Estimated by a model fitted to DFT

Within ML-estimated r2SCAN+rVV10, Fe(111) (Im-3m)/PdGe(111) (Pnma) is found to have a separation work of 3.6 J m-2. Within ML-estimated r2SCAN+rVV10, Mo3Ge(100) (Pm-3n)/SnTe(110) (Fm-3m) (remark: this method failed a lab check: work of separation) is found to have a separation work of 2.25 J m-2. Ni3Sn4(20-1) (C2/m)/LaNbO4(22-1) (C2/c) was studied in ML-estimated r2SCAN+rVV10 (remark: this method failed a lab check: work of separation), where its separation work equals 0.77 J m-2. Within ML-estimated r2SCAN+rVV10, Pm-3m Sc3InN(100) on I4/mcm Nb5Si3(100) is found to have a separation work of 3.02 J m-2. VTc(110) (Pm-3m)/Ba2Nb5O9(001) (P4/mmm) was studied in ML-estimated r2SCAN+rVV10, where its separation work equals 2.02 J m-2. Within ML-estimated r2SCAN+rVV10, Al3Sc(111) bonded to TiAl-terminated Ti3AlN(001) (remark: this method has passed no lab check, and failed one on pairs that react) is found to have an ideal work of separation (W_sep) of 2.51 J m-2. Ti2O(0001) (P-3m1)/4H SiC(10-10) was studied in ML-estimated r2SCAN+rVV10 (remark: this method failed a lab check: work of separation), where its separation work equals 4.81 J m-2. PtSi(101) (Pnma)/Li2S(111) (Fm-3m) was studied in ML-estimated r2SCAN+rVV10 (remark: this method failed a lab check: work of separation), where its separation work equals 0.81 J m-2.